Surrogate-model predictions

formula & symmetry & system & theory & result \\
\hline
cubic diamond (carbon) & - & complex of a substitutional Se atom and a substitutional Sb atom & estimated HSE06 & binding energy (Sb_{C} (q = +1) + Se_{C} (q = 0) -> (Sb_{C}–Se_{C}) (q = +1), isolated defects minus complex) -0.67 eV \\
diamond-cubic germanium & Fd-3m, #227 & complex of a Cl interstitial and a substitutional Te atom & estimated HSE06 & binding energy (EF = Ev + Eg/2, isolated defects minus complex) 0.1 eV \\
wurtzite AlN & P63mc & B on Al's site next to Sr on Al's site & ML-estimated HSE06 & binding energy (B_{Al} (q = 0) + Sr_{Al} (q = +1) -> (B_{Al}–Sr_{Al}) (q = +1), isolated defects minus complex) 1.15 eV \\
α-Al2O3 & R-3c & vacancy of Al next to interstitial K & estimated HSE06 & binding energy (neutral pair from neutral constituents, isolated defects minus complex) 9.02 eV \\
4H-silicon carbide & P63mc, #186 & complex of substitutional Pt on the C site and substitutional Br on the C site & ML-predicted HSE06 & binding energy (Br_{C} (q = 0) + Pt_{C} (q = -1) -> (Br_{C}–Pt_{C}) (q = -1), isolated defects minus complex) 1.34 eV \\
α-quartz SiO2 & P3221 & interstitial C next to interstitial Cu & surrogate HSE06 & binding energy (C_{i} (q = -2) + Cu_{i} (q = -1) -> (C_{i}–Cu_{i}) (q = -3), isolated defects minus complex) 0.23 eV \\
wurtzite gallium nitride & - & complex of substitutional Hf on the Ga site and substitutional C on the Ga site & ML-predicted HSE06 & binding energy (C_{Ga} (q = +1) + Hf_{Ga} (q = +1) + 2 e⁻ -> (C_{Ga}–Hf_{Ga}) (q = 0), isolated defects minus complex) 0.73 eV \\
c-boron nitride & - & complex of substitutional W on the B site and substitutional C on the N site & ML-estimated HSE06 & binding energy (EF = Ev + Eg/2, isolated defects minus complex) 2.13 eV \\
hafnia & Pca21, #29 & complex of substitutional Ca on the Hf site and substitutional B on the Hf site & ML-estimated HSE06 & binding energy (B_{Hf} (q = -2) + Ca_{Hf} (q = -2) -> (B_{Hf}–Ca_{Hf}) (q = -4), isolated defects minus complex) -0.24 eV \\
diamond cubic Si & Fd-3m & Be on Si's site next to Te on Si's site & ML-estimated HSE06 & binding energy (n-type limit, EF = Ec, isolated defects minus complex) 1.55 eV \\
wurtzite zinc oxide & - & complex of substitutional Y on the Zn site and substitutional Li on the Zn site & ML-HSE06 & binding energy (EF = Ev + Eg/2, isolated defects minus complex) 0.62 eV \\
tungstenite (tungsten disulfide) & P63/mmc, #194 & complex of a Fe interstitial and substitutional Zn on the W site & surrogate HSE06 & binding energy (Zn_{W} (q = -1) + Fe_{i} (q = +2) -> (Zn_{W}–Fe_{i}) (q = +1), isolated defects minus complex) 1.8 eV \\
2H-tungsten diselenide & - & complex of substitutional La on the W site and substitutional Be on the W site & ML-estimated HSE06 & binding energy (Be_{W} (q = 0) + La_{W} (q = 0) -> (Be_{W}–La_{W}) (q = 0), isolated defects minus complex) 1.88 eV \\
monoclinic ZrO2 & P21/c & Mn on Zr's site next to P on O's site & ML-estimated HSE06 & binding energy (Mn_{Zr} (q = -1) + P_{O} (q = +2) -> (Mn_{Zr}–P_{O}) (q = +1), isolated defects minus complex) 2.39 eV \\
sphalerite zinc selenide & - & complex of substitutional Sn on the Zn site and substitutional La on the Zn site & ML-HSE06 & binding energy (La_{Zn} (q = +1) + Sn_{Zn} (q = +2) -> (La_{Zn}–Sn_{Zn}) (q = +3), isolated defects minus complex) -0.56 eV \\
beta-silicon nitride & - & complex of substitutional Zr on the Si site and substitutional Ca on the Si site & estimated HSE06 & binding energy (neutral pair from neutral constituents, isolated defects minus complex) 0.56 eV \\
beta-gallium(III) oxide & - & complex of a Ni interstitial and substitutional Re on the Ga site & ML-predicted HSE06 & binding energy (EF = Ev + Eg/2, isolated defects minus complex) -0.96 eV \\
rhombohedral LAO & - & complex of substitutional Zn on the Al site and substitutional Hf on the Al site & ML-HSE06 & binding energy (Hf_{Al} (q = +1) + Zn_{Al} (q = +1) -> (Hf_{Al}–Zn_{Al}) (q = +2), isolated defects minus complex) 0.05 eV \\
hexagonal La2O3 & P-3m1 & Re on La's site next to S on O's site & ML-estimated HSE06 & binding energy (Re_{La} (q = +2) + S_{O} (q = +2) -> (Re_{La}–S_{O}) (q = +4), isolated defects minus complex) 0.72 eV \\
rutile SnO2 & P42/mnm & C on O's site next to Ta on Sn's site & ML-HSE06 & binding energy (C_{O} (q = +2) + Ta_{Sn} (q = +1) -> (C_{O}–Ta_{Sn}) (q = +3), isolated defects minus complex) -0.71 eV \\
2H-molybdenum disulphide & P63/mmc, #194 & complex of substitutional Ti on the Mo site and substitutional Ge on the Mo site & ML-predicted HSE06 & binding energy (Ge_{Mo} (q = -1) + Ti_{Mo} (q = -1) -> (Ge_{Mo}–Ti_{Mo}) (q = -2), isolated defects minus complex) -0.08 eV \\
magnesium oxide & Fm-3m, #225 & complex of substitutional Na on the Mg site and substitutional As on the O site & ML-predicted HSE06 & binding energy (As_{O} (q = +5) + Na_{Mg} (q = -1) -> (As_{O}–Na_{Mg}) (q = +4), isolated defects minus complex) 2.81 eV \\
cubic gallium phosphide & - & complex of substitutional O on the P site and substitutional Hf on the Ga site & ML-predicted HSE06 & binding energy (n-type limit, EF = Ec, isolated defects minus complex) 1.28 eV \\
bixbyite indium(III) oxide & Ia-3, #206 & complex of substitutional Nb on the In site and substitutional N on the O site & estimated HSE06 & binding energy (N_{O} (q = +3) + Nb_{In} (q = +2) -> (N_{O}–Nb_{In}) (q = +5), isolated defects minus complex) -1.61 eV \\